# A fitted model's guesses for known or invented materials (not calculations)

ML-r2SCAN predicts that Cs21Rb3YTi3Co in Pnma has a D(EF) of 0.74 per eV per atom.
ML-r2SCAN predicts that Ca3RuAg2 in Cmmm has a D(EF) of 0.439 per eV per atom.
ML-r2SCAN gives ZrTi5Al7Ag in P21/m a D(EF) of 0.569 per eV per atom.
ML-r2SCAN gives ZrAuMgGa in Cm a D(EF) of 0.412 per eV per atom.
ML-r2SCAN gives RuInSn2 in Cmcm a D(EF) of 0.350 per eV per atom.
ML-r2SCAN gives BaCoRuGe2 in I-4m2 a D(EF) of 0.459 per eV per atom.
ML-r2SCAN gives TlTi2TaS6 in P-31m a D(EF) of 0.447 per eV per atom.
ML-r2SCAN gives Ti2Nb2V2Mo in R-3m a D(EF) of 1.09 per eV per atom.
ML-r2SCAN predicts that Cu2Pd3TaS8 in Pm has a D(EF) of 0.373 per eV per atom.
ML-r2SCAN gives FeZnP in Pnma a D(EF) of 0.345 per eV per atom.
ML-r2SCAN gives Mg8In in I4/mmm a D(EF) of 0.373 per eV per atom.
ML-r2SCAN predicts that Sc6Rh5 in I4/mmm has a D(EF) of 0.407 per eV per atom.